Estimates for ideal, clean interfaces

Ti2N (111)/TaAs2 (20-1) interface by ML-estimated r²SCAN+rVV10 => work of separation 3.57 J/m²
MgAu (110)/K2Se (111) interface by ML-estimated r²SCAN+rVV10 (remark: this method failed a lab check: work of separation) => work of separation 0.48 J/m²
Sc3InN (110)/Co2AlSi2 (01-11) interface by ML-estimated r²SCAN+rVV10 => work of separation 2.35 J/m²
ZrC (100)/hexagonal GaN (10-10) interface by ML-estimated r²SCAN+rVV10 (remark: this method failed a lab check: work of separation) => work of separation 1.92 J/m²
Ir (110)/BaSiN2 (010) interface by ML-estimated r²SCAN+rVV10 (remark: this method failed a lab check: work of separation) => work of separation 1.05 J/m²
Pb (001)/GeO2 (0001) (quartz type) interface by ML-estimated r²SCAN+rVV10 (remark: this method failed a lab check: a work of adhesion's change between two substrates) => work of separation 0.38 J/m²
AlP (110)/Na3OCl (110) interface by ML-estimated r²SCAN+rVV10 => work of separation 0.88 J/m²
Ag(111) on Na2O(110) (antifluorite structure) by ML-estimated r²SCAN+rVV10 (remark: this method failed a lab check: a work of adhesion's change between two substrates) => work of separation 0.83 J/m²